In place of calculations or measurements, all entries below give a machine-learned model's estimate of what the named method would yield. Some random noise has been added.

The impurity-modified work of separation for the zinc(0001)/yttrium fluoride (010) junction incorporating magnesium impurities at 7.2e14 cm⁻² (remark: not checked against measurements), according to ML-DFT-r2SCAN, is 0.8 J/m2.
Within the ML-DFT-r2SCAN approximation, the relaxed separation work for ruthenium(0001) on C-terminated ditungsten carbide (110) with 10.0 atoms of fluorine per square nanometre trapped beneath the film (remark: not checked against measurements) takes the value 0.6 J/m2.
In this work, the binding energy (neutral defects, isolated defects minus complex) for a pair made of a boron atom occupying a tin lattice site and a vanadium interstitial defect in α-tin monoxide (P4/nmm) at the ML-DFT-HSE06 level is -0.4 eV.
With the ML-r²SCAN+rVV10 functional, the work of separation for the platinum(111)/B-terminated titanium diboride (0001) boundary decorated with zirconium at a coverage of 0.56 ML (remark: this method has passed no lab check, and failed one on pairs that react) works out to about 5.19 J/m2.
